Values estimated by a neural network for known or invented materials (not first-principles results):

ML-r2SCAN meta-GGA run on Ga2Ta6TbN13 (P-1, triclinic), neutral vacant tantalum site (VTa), Ta-rich finished: formation energy = 8.95 eV
ML-r2SCAN meta-GGA run on Ga10Zn5Zr6La6 (C2/m, monoclinic) finished: formation energy = -0.57 eV per atom
ML-HSE06 hybrid DFT run on C10H15N5Ba4 (P2_1, monoclinic) finished: predicted band gap = 4.47 eV
ML-r²SCAN+rVV10 run on LiErTi2O6 (Pmc21), (100) surface (remark: 4f levels left out) finished: ionization energy = 6.60 eV
ML-r²SCAN+rVV10 run on NiCu2Li6Ge3 (Imm2, orthorhombic), (100) facet finished: surface energy = 1.07 J/m²
ML-r²SCAN+rVV10 run on C6H14CuN4O12 (P2_1/c, monoclinic) finished: predicted band gap = 1.75 eV
ML-r²SCAN with HSE06 band edges run on CuLaTeS (P2_1/c, monoclinic), substitutional zirconium on the lanthanum site (ZrLa), at the allowed chemical potentials that minimize its formation energy (remark: further charges may be stable) finished: formation energy with Fermi level in mid gap = 1.22 eV
ML-r2SCAN meta-GGA run on In6Pd4IrLi5 (F-43m, cubic), (331) facet finished: adsorption energy of S by r2SCAN = -1.92 eV
ML-r2SCAN meta-GGA run on Ru (P6_3/mmc, hexagonal), single gallium impurity atom finished: heat of solution from its element = -0.06 eV
ML-r2SCAN meta-GGA run on Mg3Ta/HfO2 stack (remark: a learned potential made the glass; this method failed a lab check) finished: effective work function = 3.28 eV
ML-r2SCAN meta-GGA run on TmOPt6 (Fm-3m, cubic) finished: phonon-limited resistivity at 300 K = 27.6 μΩ cm
ML-r²SCAN+rVV10 run on film of Mg(0001) on YTaO4(−111) (remark: this method failed a lab check) finished: work of separation = 0.72 J/m²